Task: estimate the ML-r2SCAN+rVV10 result for cubic sodium (110) deposited on orthorhombic tungsten ditelluride (001), fit 2.
Answer: work function of Na minus that of WTe₂ -1.75 eV

Task: estimate the ML-r2SCAN+rVV10 result for tetragonal tin (110) deposited on tetragonal dimolybdenum nitride (001).
Answer: work function of Sn minus that of Mo₂N 0.83 eV

Q: What does ML-r2SCAN+rVV10 give for cubic PdGa (100) deposited on orthorhombic iron monoboride (210)?
A: The work function of PdGa minus that of FeB is -0.54 eV.

Task: estimate the ML-r2SCAN+rVV10 result for hexagonal YGa₂ (101̄1) deposited on orthorhombic iridium monosilicide (011).
Answer: work function of YGa₂ minus that of IrSi -0.86 eV

Task: estimate the ML-r2SCAN+rVV10 result for orthorhombic Hf₃AlN (001) deposited on cubic holmium monosulfide (100).
Answer: work function of Hf₃AlN minus that of HoS 1.65 eV

Task: estimate the ML-r2SCAN+rVV10 result for P63/mmc PtSb(10-10) on Fm-3m ThN(100).
Answer: work function of PtSb minus that of ThN 2.29 eV

Q: What does ML-r2SCAN+rVV10 give for cubic Ba₃SnO (110) deposited on tetragonal copper dialuminide (110)?
A: The work function of Ba₃SnO minus that of CuAl₂ is -2.74 eV.

Q: What does ML-r2SCAN+rVV10 give for cubic ZrRh₃ (111) deposited on tetragonal TaMoN (001)?
A: The work function of ZrRh₃ minus that of TaMoN is 1.89 eV.

Task: estimate the ML-r2SCAN+rVV10 result for cubic silver (100) deposited on hexagonal copper(II) sulfide (0001).
Answer: work function of Ag minus that of CuS 0.56 eV

Q: What does ML-r2SCAN+rVV10 give for monoclinic cobalt monogermanide (001) deposited on rhombohedral antimony (0001)?
A: The work function of CoGe minus that of Sb is 0.00 eV.

Q: What does ML-r2SCAN+rVV10 give for orthorhombic titanium monosilicide (110) deposited on rhombohedral LaCuO₃ (011̄2)?
A: The work function of TiSi minus that of LaCuO₃ is -2.00 eV.

Q: What does ML-r2SCAN+rVV10 give for orthorhombic titanium monosilicide (110) deposited on tetragonal BaNb₇O₉ (001)?
A: The work function of TiSi minus that of BaNb₇O₉ is 1.03 eV.

Task: estimate the ML-r2SCAN+rVV10 result for cubic rhodium (111) deposited on cubic TmAu (100).
Answer: work function of Rh minus that of TmAu 1.47 eV

Q: What does ML-r2SCAN+rVV10 give for hexagonal vanadium aluminum carbide (101̄0) deposited on cubic scandium antimonide (100)?
A: The work function of V₂AlC minus that of ScSb is 0.06 eV.

Task: estimate the ML-r2SCAN+rVV10 result for tetragonal tin (100) deposited on cubic PdGa (110).
Answer: work function of Sn minus that of PdGa -0.53 eV

Task: estimate the ML-r2SCAN+rVV10 result for tetragonal titanium trialuminide (001) deposited on hexagonal zirconium (0001), fit 2.
Answer: work function of TiAl₃ minus that of Zr -0.03 eV

Task: estimate the ML-r2SCAN+rVV10 result for tetragonal tantalum arsenide (101) deposited on orthorhombic TaNi₃ (010).
Answer: work function of TaAs minus that of TaNi₃ -0.06 eV

Task: estimate the ML-r2SCAN+rVV10 result for Fm-3m Ni(111) on Fm-3m ZrB12(111).
Answer: work function of Ni minus that of ZrB₁₂ -0.95 eV

Task: estimate the ML-r2SCAN+rVV10 result for Pnma NiSi(111) on P4/mmm TiAl(101).
Answer: work function of NiSi minus that of TiAl 0.20 eV

Q: What does ML-r2SCAN+rVV10 give for cubic lanthanum monotelluride (100) deposited on tetragonal Ta₄N₅ (001)?
A: The work function of LaTe minus that of Ta₄N₅ is -0.04 eV.

Q: What does ML-r2SCAN+rVV10 give for cubic scandium arsenide (100) deposited on cubic gold (111)?
A: The work function of ScAs minus that of Au is -0.88 eV.

Task: estimate the ML-r2SCAN+rVV10 result for P21/m Pt6Si5(001) on Fm-3m Cu(110), fit 4.
Answer: work function of Pt₆Si₅ minus that of Cu 0.59 eV

Q: What does ML-r2SCAN+rVV10 give for tetragonal Ti₅Si₄ (001) deposited on monoclinic tantalum triselenide (101̄)?
A: The work function of Ti₅Si₄ minus that of TaSe₃ is -1.38 eV.

Q: What does ML-r2SCAN+rVV10 give for P63/mmc Mg(0001) on R-3m PtCoO2(0001)?
A: The work function of Mg minus that of PtCoO₂ is -1.65 eV.

Q: What does ML-r2SCAN+rVV10 give for Fm-3m Pt(100) on Pm-3m Ti3AlN(100)?
A: The work function of Pt minus that of Ti₃AlN is 1.84 eV.

Task: estimate the ML-r2SCAN+rVV10 result for Fm-3m TiC(100) on I4/mmm SrGa4(101).
Answer: work function of TiC minus that of SrGa₄ 0.91 eV

Task: estimate the ML-r2SCAN+rVV10 result for R-3m HgIn(01-12) on Pm-3m LiTl(110), fit 3.
Answer: work function of HgIn minus that of LiTl 0.45 eV

Q: What does ML-r2SCAN+rVV10 give for hexagonal Pm (0001) deposited on tantalum nitride (101̄0) (P6̄m2)?
A: The work function of Pm minus that of TaN is -2.19 eV.

Task: estimate the ML-r2SCAN+rVV10 result for hexagonal titanium diboride (0001) deposited on orthorhombic titanium monosilicide (110).
Answer: work function of TiB₂ minus that of TiSi 1.36 eV

Q: What does ML-r2SCAN+rVV10 give for hexagonal Yb₃Si₅ (101̄1) deposited on cubic niobium-tin (100)?
A: The work function of Yb₃Si₅ minus that of Nb₃Sn is 0.27 eV.

Q: What does ML-r2SCAN+rVV10 give for cubic rhodium (110) deposited on cubic Nb₃Au (100), fit 2?
A: The work function of Rh minus that of Nb₃Au is 0.51 eV.

Q: What does ML-r2SCAN+rVV10 give for cubic LaCd (110) deposited on cubic AuZn (110), fit 2?
A: The work function of LaCd minus that of AuZn is -1.68 eV.